# A fitted model's guesses for known or invented materials (not calculations)

With ML-r2SCAN, we obtain for Nd2Mn9Ag9Ge3S26 in R-3m a Drude plasma frequency of 1.34 eV. With ML-r2SCAN, we obtain for Y2Rh4TaAs3 in No. 115 a Drude plasma frequency of 2.24 eV. Calculations on VPtGe in Pnma with ML-r2SCAN yield a Drude plasma frequency of 1.29 eV. Calculations on NbHfB in No. 63 with ML-r2SCAN, from the Fermi surface yield an average plasma frequency ω_p of 4.74 eV. With ML-r2SCAN, we obtain for Fe7Ge4 in No. 187 a Drude plasma frequency of 3.48 eV. Calculations on ScFe3Al2 in P-3m1 with ML-r2SCAN, from the Fermi surface yield an average plasma frequency ω_p of 3.26 eV. With ML-r2SCAN, we obtain for V3Ga3NiP4Rh in No. 1 a Drude plasma frequency of 1.67 eV. With ML-r2SCAN, we obtain for TaNb2In in Cmmm a Drude plasma frequency of 4.73 eV.